Crystal; Space group; Case; Functional; Remark; Result
orthorhombic zirconium pentatelluride (021)/hexagonal scandium oxysulfide (0001) stack; -; -; ML-r²SCAN+rVV10 with HSE06 band edges; this method failed a lab check; Schottky barrier height for electrons 1.74 eV
1L MoSSe (S side down) supported on tin(100); -; -; ML-r²SCAN+rVV10 with HSE06 band edges; this method failed a lab check; Schottky barrier height for electrons 0.35 eV
magnesium aluminate (MgAl2O4); R-3m; (0001) slab; ML-r²SCAN+rVV10; -; valence band maximum below the vacuum level 6.22 eV
Pu2YK3Te6; C2/m; -; ML-r2SCAN; -; high-frequency dielectric constant ε∞ (r2SCAN) 6.15
CaMgPd2; Fm-3m; -; ML-r2SCAN; -; predicted bandgap energy 0.00 eV
UMn3Si4 (11-1) surface; Pm; -; ML-r2SCAN; -; surface energy 1.55 J m-2
alumina–Y3Cd interface; -; -; ML-r2SCAN; "a learned potential made the glass; this method failed a lab check"; EWF 3.42 eV
1L bismuth oxybromide supported on molybdenum disilicide (110); -; -; ML-r²SCAN+rVV10; -; work of separation without relaxation 0.51 J m-2
Ti16V7PdO32; P-1; -; ML-r²SCAN+U; without LO-TO splitting; highest optical phonon frequency at Γ 654 cm-1
amorphous Cu79Al11B6Fe4; -; -; ML-r2SCAN; a learned potential made the glass; formation energy 0.03 eV atom⁻¹
AgCTeO; Cc; -; ML-r2SCAN; -; high-frequency dielectric constant ε∞ (r2SCAN) 6.24
Hf3Ni3Bi3Sb; R3c; -; ML-r²SCAN+rVV10; -; hole effective mass mh* 0.64 m_e
HfGe15S32 (10-11) surface; R-3m; -; ML-r2SCAN; -; surface energy 0.32 J m-2
P6/mmm TaB2(10-12) on F-43m GaAs(111)A, fit 2; -; -; ML-r²SCAN+rVV10; this method failed a lab check; separation work 2.57 J m-2
ScPd3 on GaP(110); -; -; ML-r²SCAN with HSE06 band edges; this method failed a lab check; Schottky barrier height for electrons 1.17 eV
a-Ge51H49 (at.%, 2.326 g/cm3); -; -; ML-r²SCAN+rVV10; a learned potential made the glass; Young's modulus 96 GPa
Y14SbTe7Pd8; P3m1; -; ML-r²SCAN+rVV10; -; plasma energy ħω_p 2.05 eV
AlLaCaO4; P2_12_12_1; -; ML-r2SCAN; -; high-frequency dielectric constant ε∞ (r2SCAN) 3.74
SbGeI (2L); -; -; ML-r²SCAN+rVV10; this method failed a lab check; interfacial work of separation 0.252 J m-2
GaZn6Hf2; P-3m1; -; ML-r2SCAN; -; plasma energy ħω_p 4.37 eV
Ni2FeAl4NbSc2; Cmcm; -; ML-r2SCAN; -; plasma energy ħω_p 2.52 eV
Ti5Si2Sb (210) surface; I4/mcm; -; ML-r2SCAN; -; WF 4.02 eV
Mo2SiO7; C2; Mo vacancy (V_Mo) diffusion, ion charge: 3, path: the easiest; ML-r²SCAN+U on a learned potential's paths; -; diffusion barrier 2.62 eV
Y0.5Bi0.5ScO3/SrHf0.75Sn0.25O3 heterojunction, coherently strained to (001)-oriented NdScO3; -; -; an ML model of a dielectric-dependent hybrid + spin-orbit coupling; this method failed a lab check; conduction-band offset (SrHf0.75Sn0.25O3 minus Y0.5Bi0.5ScO3) 1.10 eV
Zr19C16As4; R-3m; -; ML-r2SCAN; -; predicted bandgap energy 0.00 eV
Fm-3m Au(110) on Pnma GeS(100); -; -; ML-r²SCAN+rVV10 with HSE06 band edges; this method failed a lab check; Schottky barrier height for electrons 0.85 eV
ZrSi on ZnO(0001); -; -; ML-r2SCAN; -; interfacial energy per unit area (γ_int) -2.32 J m-2
GeSeS; P21/c; (120) surface; ML-r2SCAN; -; valence band maximum below the vacuum level 6.15 eV
amorphous 78.8ZrO2·11.5Al2O3·5.5Ta2O5·4.2Lu2O3; -; -; ML-r²SCAN+rVV10; a learned potential made the glass; formation energy -3.54 eV atom⁻¹
Cs3As6P; P4_1; O dopant on a P site; ML-HSE06; further charges may be stable; transition level ε(0/-) measured from the VBM 1.20 eV
Mg5SrSb4 (0001) surface; P-3m1; -; ML-r²SCAN+rVV10; -; valence band maximum below the vacuum level 4.20 eV
Pt3Sn(111)/zinc oxide (11−20) interface; -; -; ML-r²SCAN+rVV10; this method failed a lab check; ideal work of separation (W_sep) 1.43 J m-2